Estimates from a network trained on simulations

AlN (0001) covered by TaIr by ML-r2SCAN with HSE06 band edges (remark: this method failed a lab check) -> n-type barrier height 2.9 eV
AlGaN2 (000-1) covered by TiSe by ML-r2SCAN with HSE06 band edges (remark: this method failed a lab check) -> n-type barrier height 1.7 eV
SiGe (001) covered by PdH by ML-r2SCAN with HSE06 band edges (remark: this method failed a lab check) -> n-type barrier height 0.7 eV
GaN (0001) covered by Mo3Si by ML-r2SCAN with HSE06 band edges (remark: this method failed a lab check) -> n-type barrier height 0.9 eV
ZnSe (001) covered by ScNi2 by ML-r2SCAN with HSE06 band edges (remark: this method failed a lab check) -> n-type barrier height 0.8 eV
Ge (110) covered by ScZn by ML-r2SCAN with HSE06 band edges (remark: this method failed a lab check) -> n-type barrier height 0.4 eV
Er2Pt on AlN(000-1) by ML-r2SCAN with HSE06 band edges (remark: this method failed a lab check; 4f levels left out) -> n-type barrier height 2.0 eV
diamond (111) covered by ScCu by ML-r2SCAN with HSE06 band edges (remark: this method failed a lab check) -> n-type barrier height 4.1 eV
Ti3Zr4 on Si(001) by ML-r2SCAN with HSE06 band edges (remark: this method failed a lab check) -> n-type barrier height 0.3 eV
c-BN (110) covered by CoSi2 by ML-r2SCAN with HSE06 band edges (remark: this method failed a lab check) -> n-type barrier height 2.8 eV
TiSb2 on 3C-SiC(001) by ML-r2SCAN with HSE06 band edges (remark: this method failed a lab check) -> n-type barrier height 0.3 eV
β-Ga2O3 (-201) covered by ScRh by ML-r2SCAN with HSE06 band edges (remark: this method failed a lab check) -> n-type barrier height -0.3 eV
c-BN (001) covered by Mo by ML-r2SCAN with HSE06 band edges (remark: this method failed a lab check) -> n-type barrier height 3.4 eV
Si (111) covered by Re2P by ML-r2SCAN with HSE06 band edges (remark: this method failed a lab check) -> n-type barrier height 0.5 eV
HfSi2 on 3C-SiC(001) by ML-r2SCAN with HSE06 band edges (remark: this method failed a lab check) -> n-type barrier height 0.4 eV
NbAu2 on SiGe(110) by ML-r2SCAN with HSE06 band edges (remark: this method failed a lab check) -> n-type barrier height 0.7 eV
Ge (110) covered by Nb3Sb by ML-r2SCAN with HSE06 band edges (remark: this method failed a lab check) -> n-type barrier height 0.5 eV
LaSn3 on CdSe(0001) by ML-r2SCAN with HSE06 band edges (remark: this method failed a lab check) -> n-type barrier height -0.4 eV
Hf4CuSi4 on GaN(0001) by ML-r2SCAN with HSE06 band edges (remark: this method failed a lab check) -> n-type barrier height 0.3 eV
c-BN (001) covered by MoSi2 by ML-r2SCAN with HSE06 band edges (remark: this method failed a lab check) -> n-type barrier height 3.0 eV
6H-SiC (0001) covered by MoP by ML-r2SCAN with HSE06 band edges (remark: this method failed a lab check) -> n-type barrier height 0.6 eV
Ni2Si on AlGaN2(0001) by ML-r2SCAN with HSE06 band edges (remark: this method failed a lab check) -> n-type barrier height 1.9 eV
4H-SiC (000-1) covered by Ru2Si by ML-r2SCAN with HSE06 band edges (remark: this method failed a lab check) -> n-type barrier height 1.3 eV
InGaAs2 (001) covered by CoSn2 by ML-r2SCAN with HSE06 band edges (remark: this method failed a lab check) -> n-type barrier height 0.0 eV
Nb3Au2 on Ga2AsP(110) by ML-r2SCAN with HSE06 band edges (remark: this method failed a lab check) -> n-type barrier height 1.1 eV
SiGe (001) covered by Ca5Ge3 by ML-r2SCAN with HSE06 band edges (remark: this method failed a lab check) -> n-type barrier height 0.6 eV
PtAl2 on H-terminated diamond(110) by ML-r2SCAN with HSE06 band edges (remark: this method failed a lab check) -> n-type barrier height 4.9 eV
AlN (0001) covered by ScGa2 by ML-r2SCAN with HSE06 band edges (remark: this method failed a lab check) -> n-type barrier height 2.6 eV
BP (110) covered by NiB by ML-r2SCAN with HSE06 band edges (remark: this method failed a lab check) -> n-type barrier height 1.3 eV
Si (111) covered by Er5Si3, with interfacial Ge by ML-r2SCAN with HSE06 band edges (remark: this method failed a lab check; 4f levels left out) -> n-type barrier height 0.3 eV
AlGaN2 (10-10) covered by Er5Ga3 by ML-r2SCAN with HSE06 band edges (remark: this method failed a lab check; 4f levels left out) -> n-type barrier height 1.6 eV
Si (111) covered by NiB by ML-r2SCAN with HSE06 band edges (remark: this method failed a lab check) -> n-type barrier height 0.6 eV